Output of a DFT surrogate (not first-principles results).

InNaGeAs (No. 166) by ML-r2SCAN+rVV10 => αV/3 at room temperature 15.5 10⁻⁶/K
Zr3In/SiGe(100) metal-semiconductor junction by ML-r2SCAN with HSE06 band edges (remark: this method failed a lab check) => n-type Schottky barrier 0.42 eV
potassium bromide (110) covered by hafnium(0001) by ML-r2SCAN+rVV10 with HSE06 band edges => n-type Schottky barrier 1.23 eV
Zr3Mg3Si4C2(510) surface (No. 12) by ML-r²SCAN => WF 3.92 eV
Al0.875Ga0.125As/In0.5625Al0.4375P on In0.625Ga0.375As(001) by ML-HSE06+SOC (remark: this method failed a lab check) => VBO (first layer − the second layer) 0.22 eV
amorphous Si57La32Zr11 oxynitride with 55% N by ML-r2SCAN with HSE06's shift (remark: a learned potential made the glass; this method failed a lab check) => estimated Tauc bandgap Eg 3.73 eV
largely disordered LuTi/amorphous hafnium oxide interface by ML-r²SCAN (remark: a learned potential made the glass) => ideal work of separation with unrelaxed surfaces 4.59 J/m2
amorphous SiO2/HfO2 with a mixed-oxide dipole layer (50% B, 50% U) by ML-r²SCAN (remark: a learned potential made the glass; this method failed a lab check; the HfO2 is largely crystalline) => change in threshold voltage -0.282 V
Ga5FeTa (No. 123) by ML-r²SCAN => intraband plasma frequency 3.59 eV
Ta3Y4Dy2O15 (No. 8) by ML-r2SCAN+U+rVV10 => B0 173 GPa
Zn7AlMg7Ca14(331) surface (No. 225) by ML-r2SCAN+rVV10 => WF 3.08 eV
SnF3(100) (Fm-3m) deposited on lanthanum indate (001) (Pnma) by ML-r2SCAN+rVV10 with HSE06 band edges => VBO (film − the substrate) -0.29 eV
Fm-3m CaS(100) on Immm Sr2PdO3(001) by ML-r2SCAN+rVV10 with HSE06 band edges => VBO (film − the substrate) -0.04 eV
a-C–H (69 at.% C and 31 at.% H, 2.298 g/cc) by ML-r2SCAN+rVV10 (remark: a learned potential made the glass) => per-atom formation energy 0.30 eV/atom
a-Hf0.27C0.55N0.09H0.09 (2.488 g/cc) by ML-r2SCAN+rVV10 (remark: a learned potential made the glass) => per-atom formation energy -0.39 eV/atom
KTaO3/Sr0.5Pb0.5SnO3 on PbZr0.25Hf0.75O3(001) by an ML model of a dielectric-dependent hybrid+SOC (remark: this method failed a lab check) => CBO (second layer − the first layer) -0.05 eV